Surrogate-model predictions

1. cubic BN (F-43m, cubic), defect pair of a vacant B site and interstitial N: ML-estimated HSE06 hybrid DFT binding energy (positive if they attract) (v_B(0) + N_i(+1) → v_B–N_i(+1)) 5.28 eV
2. rutile SnO2 (P4_2/mnm, tetragonal), defect pair of Re on the Sn site and a vacant O site: estimated HSE06 hybrid DFT binding energy (positive if they attract) (Re_Sn(+1) + v_O(+2) → Re_Sn–v_O(+3)) -0.22 eV
3. In2O3 (Ia-3), Pd migration by the interstitial mechanism, bixbyite, charge +1: surrogate r2SCAN meta-GGA migration barrier 0.67 eV
4. monoclinic ZrO2 (P2_1/c, monoclinic), defect pair of a Li interstitial defect and a N interstitial defect: ML-HSE06 hybrid DFT binding energy (positive if they attract) (between neutral defects) 3.14 eV
5. wurtzite GaN (P6_3mc, hexagonal), defect pair of Ca on the Ga site and a K interstitial defect: ML-estimated HSE06 hybrid DFT binding energy (positive if they attract) (Ca_Ga(0) + K_i(+1) → Ca_Ga–K_i(+1)) 0.36 eV
6. zinc-blende CdTe (F-43m, cubic), defect pair of a Cu interstitial defect and a Fe interstitial defect: surrogate HSE06 hybrid DFT binding energy (positive if they attract) (Cu_i(+1) + Fe_i(0) → Cu_i–Fe_i(+1)) 0.21 eV
7. α-quartz SiO2, defect pair of a Cr interstitial defect and a K interstitial defect: ML-HSE06 hybrid DFT (remark: shallow levels aren't counted) transition level above valence band (+2/+1) 3.49 eV
8. anatase TiO2 (I4_1/amd, tetragonal), defect pair of Zr on the Ti site and a F interstitial defect: surrogate HSE06 hybrid DFT binding energy (positive if they attract) (Zr_Ti(0) + F_i(-1) → Zr_Ti–F_i(-1)) 0.1 eV
9. sphalerite ZnSe, defect pair of Te on the Se site and a K interstitial defect: estimated HSE06 hybrid DFT binding energy (positive if they attract) (Te_Se(0) + K_i(+1) → Te_Se–K_i(+1)) 0.13 eV
10. zinc-blende GaAs (F-43m), Mn on Ga's site next to Ti on Ga's site: surrogate HSE06 hybrid DFT binding energy (positive if they attract) (between neutral defects) 0.73 eV
11. cubic BAs, defect pair of F on the As site and Si on the B site: estimated HSE06 hybrid DFT binding energy (positive if they attract) (F_As(+1) + Si_B(+1) → F_As–Si_B(+2)) 0.38 eV
12. B4 ZnO, defect pair of Cu on the Zn site and a Be interstitial defect: surrogate HSE06 hybrid DFT (remark: shallow levels aren't counted) transition level below conduction band (+2/+1) 1.22 eV
13. cubic C (Fd-3m, cubic), defect pair of a substitutional Be atom and a substitutional Ni atom: ML-predicted HSE06 hybrid DFT binding energy (positive if they attract) (Fermi level at mid-gap) 3.64 eV
14. zinc-blende SiGe (F-43m, cubic), defect pair of C on the Si site and Pd on the Ge site, ordered alloy phase: estimated HSE06 hybrid DFT binding energy (positive if they attract) (C_Si(0) + Pd_Ge(0) → C_Si–Pd_Ge(0)) 0.46 eV
15. hexagonal SiC (P6_3mc, hexagonal), Si-vacancy-assisted migration of Si-site Y, 4H, -1 charge state: ML-estimated r2SCAN meta-GGA migration barrier 4.19 eV
16. cubic CaF2 (Fm-3m, cubic), Sn diffusing interstitially, fluorite-type, neutral: ML-predicted r2SCAN meta-GGA migration barrier 0.87 eV
17. monoclinic HfZrO4 (Pc, monoclinic), defect pair of B on the Zr site and Si on the Zr site, ordered alloy phase: ML-HSE06 hybrid DFT binding energy (positive if they attract) (B_Zr(0) + Si_Zr(0) → B_Zr–Si_Zr(0)) 0.89 eV
18. monoclinic InGaZnO4 (P2/m, monoclinic), defect pair of Hf on the In site and Re on the In site, ordered alloy phase: estimated HSE06 hybrid DFT binding energy (positive if they attract) (Hf_In(+1) + Re_In(0) → Hf_In–Re_In(+1)) 0.2 eV
19. tetragonal HfSiO4 (I4_1/amd, tetragonal), defect pair of Y on the Si site and a Mn interstitial defect: surrogate HSE06 hybrid DFT (remark: shallow levels aren't counted) transition level above valence band (+2/+1) 2.26 eV
20. wurtzite AlN (P6_3mc, hexagonal), defect pair of C on the Al site and a vacant N site: ML-estimated HSE06 hybrid DFT (remark: shallow levels aren't counted) transition level below conduction band (-1/-2) 1.09 eV
21. beta-Si3N4 (P6_3/m, hexagonal), defect pair of Ag on the Si site and P on the Si site: ML-estimated HSE06 hybrid DFT binding energy (positive if they attract) (between neutral defects) 4.87 eV
22. argutite (GeO2), defect pair of Mn on the Ge site and Zr on the Ge site: ML-estimated HSE06 hybrid DFT binding energy (positive if they attract) (Fermi level at the valence band's top) 0.22 eV
23. rock-salt MgO, defect pair of C on the O site and a Li interstitial defect: surrogate HSE06 hybrid DFT binding energy (positive if they attract) (C_O(+4) + Li_i(+1) → C_O–Li_i(+5)) -1.11 eV
24. sphalerite (ZnS), defect pair of Hf on the Zn site and a vacant S site: surrogate HSE06 hybrid DFT binding energy (positive if they attract) (Hf_Zn(+2) + v_S(0) → Hf_Zn–v_S(+2)) 0.59 eV
25. β-Ga2O3 (C2/m), Lu on Ga's site next to Mg on Ga's site: ML-estimated HSE06 hybrid DFT binding energy (positive if they attract) (between neutral defects) 0.1 eV
26. theta-Al2O3, defect pair of K on the Al site and Nb on the Al site: estimated HSE06 hybrid DFT (remark: shallow levels aren't counted) transition level above valence band (0/-1) 4.24 eV
27. α-SnO, defect pair of Fe on the Sn site and a Na interstitial defect: estimated HSE06 hybrid DFT binding energy (positive if they attract) (Fermi level at the valence band's top) -0.2 eV
28. zinc-blende AlAs (F-43m, cubic), defect pair of C on the As site and a Mn interstitial defect: ML-predicted HSE06 hybrid DFT binding energy (positive if they attract) (C_As(-1) + Mn_i(0) → C_As–Mn_i(-1)) 0.22 eV
29. rhombohedral YOF (R-3m, rhombohedral), Mn diffusing interstitially, rhombohedral, +3 charge state: surrogate r2SCAN meta-GGA migration barrier 1.76 eV
30. cubic Cu2O (Pn-3m, cubic), N diffusing interstitially, cuprite, -1 charge state: ML-estimated r2SCAN meta-GGA migration barrier 1.24 eV
31. zircon-type ZrSiO4, defect pair of Na on the Zr site and Y on the Si site: estimated HSE06 hybrid DFT (remark: shallow levels aren't counted) transition level above valence band (-2/-3) 2.32 eV
32. monoclinic HfO2, defect pair of Mg on the Hf site and Mo on the Hf site: ML-HSE06 hybrid DFT (remark: shallow levels aren't counted) transition level above valence band (-1/-2) 3.76 eV